Neural-network predictions for possibly hypothetical materials.

| Formula | Functional | Remark | Predicted E_Tauc [eV] |
|---|---|---|---|
| amorphous W64Si7Sb29 | ML-r²SCAN with HSE06's shift | a learned potential made the glass; this method failed a lab check | 2.24 |
| (ZrO₂)₀.₅₁(BaO)₀.₄₉ glass | ML-r²SCAN with HSE06's shift | a learned potential made the glass; this method failed a lab check | 5.09 |
| (Y₂O₃)₀.₆(B₂O₃)₀.₄ glass | ML-r²SCAN with HSE06's shift | a learned potential made the glass; this method failed a lab check | 6.04 |
| melt-quenched amorphous Al2O3-HfO2-SrO (molar ratio 35.1:59.5:5.4) | ML-r²SCAN with HSE06's shift | a learned potential made the glass; this method failed a lab check | 5.76 |
| amorphous La90Zr10 oxynitride with 30% N | ML-r²SCAN with HSE06's shift | a learned potential made the glass; this method failed a lab check | 2.95 |
| (Ta₂O₅)₀.₆₄₇(Al₂O₃)₀.₃₁₄(TiO₂)₀.₀₃₉ glass | ML-r²SCAN with HSE06's shift | a learned potential made the glass; this method failed a lab check | 4.75 |
| amorphous Zr57Bi43 oxide | ML-r²SCAN with HSE06's shift | a learned potential made the glass; this method failed a lab check | 3.68 |
| (Y₂O₃)₀.₄₉₃(SiO₂)₀.₅₀₇ glass | ML-r²SCAN with HSE06's shift | a learned potential made the glass; this method failed a lab check | 5.92 |
| amorphous As23Ge19Sb18Te40 | ML-r²SCAN with HSE06's shift | a learned potential made the glass; this method failed a lab check | 0.53 |
| Ga₇Ge₁₃Se₈₀ glass | ML-r²SCAN with HSE06's shift | a learned potential made the glass; this method failed a lab check | 1.56 |
| amorphous Si42Na29La20Al9 oxynitride with 18% N | ML-r²SCAN with HSE06's shift | a learned potential made the glass; this method failed a lab check | 4.93 |
| (SiO₂)₀.₉₇(BaO)₀.₀₃ glass | ML-r²SCAN with HSE06's shift | a learned potential made the glass; this method failed a lab check | 7.51 |
| Sc₀.₃₈Al₀.₃₇Hf₀.₂₅O₁.₂₂₂N₀.₂₆₈ glass | ML-r²SCAN with HSE06's shift | a learned potential made the glass; this method failed a lab check | 4.28 |
| (Ta₂O₅)₀.₄₃₉(HfO₂)₀.₅₆₁ glass | ML-r²SCAN with HSE06's shift | a learned potential made the glass; this method failed a lab check | 4.77 |
| As₃₀Te₅₄Se₁₆ glass | ML-r²SCAN with HSE06's shift | a learned potential made the glass; this method failed a lab check | 0.76 |
| (Ta₂O₅)₀.₃₁₆(MgO)₀.₄₀₈(HfO₂)₀.₂₇₆ glass | ML-r²SCAN with HSE06's shift | a learned potential made the glass; this method failed a lab check | 4.93 |
| Al₀.₆₇La₀.₂₅Ti₀.₀₈O₀.₉₅₅N₀.₃₉ glass | ML-r²SCAN with HSE06's shift | a learned potential made the glass; this method failed a lab check | 3.90 |
| In₂₀As₁₉Se₆₁ glass | ML-r²SCAN with HSE06's shift | a learned potential made the glass; this method failed a lab check | 1.50 |
| (MgO)₀.₅₈(SiO₂)₀.₄₂ glass | ML-r²SCAN with HSE06's shift | a learned potential made the glass; this method failed a lab check | 5.62 |
| amorphous Al63Ta19Si18 oxide | ML-r²SCAN with HSE06's shift | a learned potential made the glass; this method failed a lab check | 5.16 |
| Si₀.₆₅Al₀.₂₃B₀.₀₈P₀.₀₄O₀.₇₈₂N₀.₇₂₂ glass | ML-r²SCAN with HSE06's shift | a learned potential made the glass; this method failed a lab check | 5.18 |
| (ZrO₂)₀.₆₂₁(TiO₂)₀.₃₂₆(Bi₂O₃)₀.₀₅₃ glass | ML-r²SCAN with HSE06's shift | a learned potential made the glass; this method failed a lab check | 4.14 |
| Sn₃₀Ge₄₂S₂₈ glass | ML-r²SCAN with HSE06's shift | a learned potential made the glass; this method failed a lab check | 0.34 |
| (La₂O₃)₀.₉₁(B₂O₃)₀.₀₉ glass | ML-r²SCAN with HSE06's shift | a learned potential made the glass; this method failed a lab check | 4.95 |